Machine-learning estimates, not calculations

Q: What does surrogate HSE06 give for a B atom occupying a Hf lattice site adjacent to a Zr atom occupying a Hf lattice site in monoclinic HfO$_2$ (P2$_1$/c)?
A: The binding energy (positive if they attract) (B_Hf(-2) + Zr_Hf(0) → B_Hf–Zr_Hf(-2)) is 0.1 eV.

Task: estimate the surrogate HSE06 result for a vacancy of Si next to interstitial Cu in diamond cubic Si (Fd-3m).
Answer: binding energy (positive if they attract) (Fermi level at the valence band's top) 0.98 eV

Task: estimate the surrogate HSE06 result for substitutional Ga adjacent to substitutional Pt in diamond-cubic Ge.
Answer: binding energy (positive if they attract) (Ga_Ge(-1) + Pt_Ge(0) → Ga_Ge–Pt_Ge(-1)) 0.26 eV

Task: estimate the estimated HSE06 result for Be on Ga's site next to Ga on N's site in wurtzite GaN (P63mc).
Answer: binding energy (positive if they attract) (Be_Ga(0) + Ga_N(+4) → Be_Ga–Ga_N(+4)) 3.53 eV